Estimated by a model fitted to DFT

Task: estimate the ML-r²SCAN+rVV10 result for the fluorite-structured PbF₂ (111)–Ag (111) interface (remark: this method failed a lab check: a work of adhesion's change between two substrates).
Answer: reversible work per unit area to separate the interface into two free surfaces 0.57 J/m2

Task: estimate the ML-r²SCAN+rVV10 result for RuB₂ (100) (Pmmn) on a NbSi₂ (101̄0) (P6₂22) substrate.
Answer: work per unit area to separate the interface into two free surfaces 3.74 J/m2